# Properties predicted by machine learning for materials that may not exist (not calculations)

We ran ML-HSE06 on Mg2VO3 (magnesium vanadium oxide) (I4/mmm, no. 139) and found that its high-frequency dielectric constant ε∞ is 3.70.
We ran ML-r2SCAN+U and PBEsol+U on Li4Ni3Ti5O16 (Cm) and found that its high-frequency dielectric constant ε∞ is 7.20.
We ran ML-HSE06 on Si2ZrSe6 (P4_2/nmc, no. 137) and found that its high-frequency dielectric constant ε∞ is 6.55.
We ran ML-r2SCAN on KInO (potassium indium oxide) (C2/m, no. 12) and found that its electronic contribution to the dielectric constant from r2SCAN is 5.03.
When CaAl2Se4 (calcium aluminum selenide) (I-4, no. 82) is calculated with ML-HSE06, the high-frequency dielectric constant ε∞ is 4.85.
We ran ML-HSE06 on Mg4ZrTi5O16 (Cm) and found that its high-frequency dielectric constant ε∞ is 4.19.
When tin tungstate (Pnna, no. 52) is calculated with ML-HSE06, the high-frequency dielectric constant ε∞ is 5.93.
When Ti4Sn12Pb3SO40 (P21) is calculated with ML-r2SCAN, the electronic contribution to the dielectric constant from r2SCAN is 4.96.